Learned estimates of DFT results for real and hypothetical materials.

* CsAlSi3P4 (space group P21/m), (100) surface: ML-r2SCAN specific surface energy 0.2 J/m^2
* FeCrO$_4$ (space group #31): ML-HSE06 estimated energy band gap 1.6 eV
* LaScCu2Sn2 (space group P-3m1): ML-r2SCAN estimated energy band gap 0.0 eV
* TiNb2Zn (space group Cmcm): ML-r2SCAN estimated energy band gap 0.0 eV